Surrogate-model predictions

Task: estimate the ML-r2SCAN+rVV10 result for Ta$_{2}$C(0001) on a TmIn$_{3}$(110) substrate.
Answer: interfacial work of separation 3.11 J/m²

Q: What does ML-r2SCAN+rVV10 give for TiCoSb(110) on a ScAlO$_{3}$(100) substrate?
A: The interfacial work of separation is 1.37 J/m².

Q: What does ML-r2SCAN+rVV10 give for Ccce AuSn4(010) on R32 Ni3Se2(10-11)?
A: The interfacial work of separation is 0.79 J/m².

Q: What does ML-r2SCAN+rVV10 give for P63/mmc Mg(10-10) on Cmcm SrSn(001)?
A: The interfacial work of separation is 1.04 J/m².

Q: What does ML-r2SCAN+rVV10 give for KF(100) on a NbFeSb(100) substrate?
A: The interfacial work of separation is 0.57 J/m².

Q: What does ML-r2SCAN+rVV10 give for Cs(110) on a NbAs(101) substrate?
A: The interfacial work of separation is 1.25 J/m².

Q: What does ML-r2SCAN+rVV10 give for RuO$_{2}$(100) on a TiIr$_{3}$(110) substrate?
A: The interfacial work of separation is 3.37 J/m².

Q: What does ML-r2SCAN+rVV10 give for CrSb(0001) on a NbB(111) substrate?
A: The interfacial work of separation is 3.12 J/m².

Q: What does ML-r2SCAN+rVV10 give for Fm-3m TaN(100) on Cmce Ba5Sb4(201) (remark: this method failed a lab check: work of separation)?
A: The interfacial work of separation is 0.99 J/m².

Q: What does ML-r2SCAN+rVV10 give for NiSi(011) on a Cu$_{3}$Ge(100) substrate?
A: The interfacial work of separation is 2.36 J/m².

Q: What does ML-r2SCAN+rVV10 give for BaNbO$_{3}$(100) on a PdS(001) substrate (remark: this method failed a lab check: work of separation)?
A: The interfacial work of separation is 1.96 J/m².

Q: What does ML-r2SCAN+rVV10 give for Pt(100) on a RuAl(110) substrate?
A: The interfacial work of separation is 4.78 J/m².

Q: What does ML-r2SCAN+rVV10 give for NbRuSb(100) on a NaI(100) substrate?
A: The interfacial work of separation is 0.89 J/m².

Q: What does ML-r2SCAN+rVV10 give for Pd$_{2}$B(101) on a Ta$_{4}$AlC$_{3}$(0001) substrate?
A: The interfacial work of separation is 4.45 J/m².

Task: estimate the ML-r2SCAN+rVV10 result for Pd(111) on NbC(110) (rock salt structure) (remark: this method has passed no lab check, and failed one on pairs that react).
Answer: interfacial work of separation 4.21 J/m²

Task: estimate the ML-r2SCAN+rVV10 result for Cu$_{2}$ZnSiTe$_{4}$(103) on a Cu$_{2}$CdGeSe$_{4}$(103) substrate.
Answer: interfacial work of separation 1.26 J/m²

Q: What does ML-r2SCAN+rVV10 give for FeCo(110) on an YGe(111) substrate?
A: The interfacial work of separation is 2.72 J/m².

Task: estimate the ML-r2SCAN+rVV10 result for a Ti(0001)/IrO$_{2}$(101) stack (remark: this method has passed no lab check, and failed one on pairs that react).
Answer: interfacial work of separation 7.01 J/m²

Q: What does ML-r2SCAN+rVV10 give for a La(111)/Mo$_{2}$C(101) stack (remark: this method has passed no lab check, and failed one on pairs that react)?
A: The interfacial work of separation is 3.22 J/m².

Task: estimate the ML-r2SCAN+rVV10 result for Sb$_{2}$Te$_{3}$(0001) on a MgI$_{2}$(01$\bar{1}$1) substrate.
Answer: interfacial work of separation 0.21 J/m²

Task: estimate the ML-r2SCAN+rVV10 result for a Pt$_{3}$Sn(111)/LaOBr(001) stack (remark: this method failed a lab check: a work of adhesion's change between two substrates).
Answer: interfacial work of separation 0.43 J/m²

Task: estimate the ML-r2SCAN+rVV10 result for P63/mmc ScAl3C3(0001) on Fd-3m ZnGa2O4(111).
Answer: interfacial work of separation 4.24 J/m²

Task: estimate the ML-r2SCAN+rVV10 result for a Ce(001)/TiO2-terminated BaTiO$_{3}$(001) stack (remark: this method failed a lab check: a work of adhesion's change between two substrates).
Answer: interfacial work of separation 2.84 J/m²

Task: estimate the ML-r2SCAN+rVV10 result for SnO(001) on a CoAsS(010) substrate.
Answer: interfacial work of separation 1.2 J/m²

Task: estimate the ML-r2SCAN+rVV10 result for LaNbO$_{4}$(22$\bar{1}$) on a K$_{2}$O(111) substrate.
Answer: interfacial work of separation 0.31 J/m²

Task: estimate the ML-r2SCAN+rVV10 result for Zr$_{3}$Si(100) on a Pd$_{7}$Se$_{2}$(10$\bar{1}$) substrate.
Answer: interfacial work of separation 4.31 J/m²

Q: What does ML-r2SCAN+rVV10 give for δ-NbN(100) on a CdTe(110) substrate (remark: this method failed a lab check: work of separation)?
A: The interfacial work of separation is 0.74 J/m².

Task: estimate the ML-r2SCAN+rVV10 result for TiAl$_{3}$(101) on a Ta$_{2}$Se(001) substrate.
Answer: interfacial work of separation 0.96 J/m²

Task: estimate the ML-r2SCAN+rVV10 result for an Al(001)/VC(001) stack (remark: this method has passed no lab check, and failed one on pairs that react).
Answer: interfacial work of separation 1.78 J/m²

Task: estimate the ML-r2SCAN+rVV10 result for P6/mmm CoSn(0001) on P-6m2 ZrTe(10-10).
Answer: interfacial work of separation 1.26 J/m²

Q: What does ML-r2SCAN+rVV10 give for P4/mmm NbIr(101) on P-6m2 NbN(10-10)?
A: The interfacial work of separation is 3.44 J/m².

Task: estimate the ML-r2SCAN+rVV10 result for a Sr(111)/N-terminated MoN(11$\bar{2}$0) stack (remark: this method has passed no lab check, and failed one on pairs that react).
Answer: interfacial work of separation 2.3 J/m²